Output of a DFT surrogate for possibly hypothetical materials

We ran ML-r2SCAN shifted to the HSE06 gap on AlGaBiRuO8 (space group P-1) and found that its birefringence at 589 nm is 1.10.